Cs₃CrH₆ (#225) by ML-r2SCAN shifted to the HSE06 gap -> efficiency of an ideal solar cell 0.5 μm thick by direct absorption 0.0 %
magnesium selenide (#225), H interstitial by ML-r2SCAN with HSE06 band edges (remark: further charges may be stable) -> transition level below conduction band (+1/0) 0.65 eV
Nd₆Mg₂₃As (#225) by ML-r2SCAN meta-GGA -> mean interband ε2 from 800 to 2500 nm 53.1
In₁₇O₂₁N₃ (#8) by ML-r2SCAN+rVV10 -> volume 13.3 Å³/atom
Mg₃Sc₂Al₅In₅ (#200) by ML-r2SCAN meta-GGA -> reflectance (650 nm) 70.8 %
Sr₂PtGa₇ (#115) by ML-r2SCAN meta-GGA -> states at Fermi level 0.343 per eV per atom
Rb₂LiAsBr₆ (#225) by ML-r2SCAN with spin–orbit coupling -> valence spin splitting coefficient α 0.0000 eV Å
Hf₄CoRhSeN₂ (#12) by ML-r2SCAN+rVV10 -> absorption of a small sphere in water (400 to 700 nm) 15.0 μm²/μm³